A fitted model's guesses for real and hypothetical materials.

Task: estimate the ML-DFT-r2SCAN result for tetragonal LaNiCoAs2 (P4/nmm).
Answer: elastic constant (C66) 61.1 GPa

Q: What does ML-DFT-r2SCAN give for orthorhombic Y4MgCuPd8Au2 (Amm2)?
A: The elastic constant (C11) is 176 GPa.

Q: What does ML-r2SCAN+rVV10 shifted to the HSE06 gap give for monoclinic K2CeSc2S6 (C2/m)?
A: The refractive index at 589 nm (along c) is 2.25.

Task: estimate the ML-DFT-r2SCAN result for cubic TlSnO3 (Pm-3m).
Answer: elastic constant (C12) 108 GPa